Estimates for ideal, clean interfaces

{"formula": "C15 ZrW2(110) grown on bcc Nb(110)", "xc": "estimated r2SCAN+rVV10", "work of separation [J/m²]": 4.58}